1. Hf₇Zr₈WO₃₂ (space group I4̄2m): ML-r2SCAN+D4 (remark: without LO-TO splitting) highest optical phonon frequency at Γ 746 cm⁻¹
2. CaGa₂₁GeB₃ (space group I4mm): ML-DFT (r2SCAN) (remark: without LO-TO splitting) highest optical phonon frequency at Γ 570 cm⁻¹
3. Ca5V3O13 (space group P-3): ML-r2SCAN+U (remark: without LO-TO splitting) highest optical phonon frequency at Γ 959 cm⁻¹
4. Ag₆MgF₁₂ (space group R3̄): ML-DFT (r2SCAN) (remark: without LO-TO splitting) highest optical phonon frequency at Γ 470 cm⁻¹